A fitted model's guesses for materials that may not exist.

Crystal, Symmetry, Theory, ΔE to next CB [eV]
H18Au2Br26N2Cl3O3, #44, ML-r2SCAN+rVV10, 0.32